Machine-learning estimates, not calculations

* monoclinic HfO2, first-neighbour pair formed by one Cu atom in place of a host Hf atom and one Be atom in place of a host Hf atom: ML-predicted HSE06 (remark: shallow levels aren't counted) -2/-3 ionization level above the VBM 1.96 eV